Surrogate-model predictions

[ML-estimated r2SCAN+rVV10] TaC (100) (Fm-3m) on top of BN (100) (F-43m) (remark: this method failed a lab check: work of separation): work of interfacial separation = 1.92 J/m2
[ML-estimated r2SCAN+rVV10] C2/m TaTe2(20-1) on P63/mmc CrSb(0001): work of interfacial separation = 1.11 J/m2